formula & functional & remark & electron injection barrier [eV] \\
\hline
amorphous Lu$_{0.6}$P$_{0.4}$O$_{1.9}$ deposited on GaN & ML-r2SCAN with hybrid band edges & a learned potential made the glass; this method failed a lab check & 3.14 \\
amorphous ZrTiO$_{4}$ deposited on ML WS$_{2}$ & ML-r2SCAN with hybrid band edges & a learned potential made the glass; this method failed a lab check & 0.56 \\
amorphous Zn0.6Sc0.4O1.2 on Ge & ML-r2SCAN with hybrid band edges & a learned potential made the glass; this method failed a lab check & 1.35 \\
amorphous Ga0.5Zn0.5O0.76N0.33 on GaN & ML-r2SCAN with hybrid band edges & a learned potential made the glass; this method failed a lab check & -0.23 \\
amorphous Al0.6Mg0.4O0.95N0.24 on Si & ML-r2SCAN with hybrid band edges & a learned potential made the glass; this method failed a lab check & 1.21 \\
amorphous La$_{0.9}$Ca$_{0.1}$O$_{1.45}$ deposited on Si & ML-r2SCAN with hybrid band edges & a learned potential made the glass; this method failed a lab check & 1.70 \\
amorphous B$_{0.7}$Mg$_{0.3}$O$_{1.35}$ deposited on ML WSe$_{2}$ & ML-r2SCAN with hybrid band edges & a learned potential made the glass; this method failed a lab check & 2.52 \\
amorphous Al$_{0.9}$Ta$_{0.1}$O$_{1.16}$N$_{0.29}$ deposited on Ge & ML-r2SCAN with hybrid band edges & a learned potential made the glass; this method failed a lab check & 2.42 \\
amorphous Al0.6P0.4O1.9 on 4H-SiC & ML-r2SCAN with hybrid band edges & a learned potential made the glass; this method failed a lab check & 2.56 \\
amorphous Hf$_{0.7}$Dy$_{0.3}$O$_{1.85}$ deposited on GaN & ML-r2SCAN with hybrid band edges & a learned potential made the glass; this method failed a lab check; 4f levels left out & 1.78 \\
amorphous Ta2O3 on 3C-SiC & ML-r2SCAN with hybrid band edges, after melting in r2SCAN & this method failed a lab check & 1.30 \\
amorphous Hf$_{0.8}$Mg$_{0.2}$O$_{1.1}$N$_{0.47}$ deposited on GaN & ML-r2SCAN with hybrid band edges & a learned potential made the glass; this method failed a lab check & 1.16 \\